Formula & Symmetry & Functional & Highest phonon frequency [cm-1] \\
\hline
BiAs3S6 & P21/m & ML-r2SCAN+rVV10 & 373 \\
Th3Zr6Fe2SeO20 & I-4m2 & ML-r2SCAN & 735 \\
Zr3Hf15C12N5 & P-3m1, No. 164 & ML-r2SCAN & 692 \\
PdScNaO4 & Pnma, No. 62 & ML-r2SCAN & 695 \\
K2BiMoO4(PO4) & Ibca & ML-r2SCAN & 1116 \\
Ba3Zr2VO9 & C2/m & ML-r2SCAN+U & 804 \\
Tm2BaO4 & Fd-3m, No. 227 & ML-r2SCAN & 572 \\
V10Hf3As2O34 & P2_1/m, No. 11 & ML-r2SCAN+U & 1088 \\
Sc2Te2S & C2/m, No. 12 & ML-r2SCAN & 346 \\
In4ScZr2PO12 & P-4n2, No. 118 & ML-r2SCAN+U & 973 \\
CoBa2Se3 & Pnma, No. 62 & ML-r2SCAN+rVV10 & 238 \\
PaRb2Br6 & Fm-3m, No. 225 & ML-r2SCAN+U & 212 \\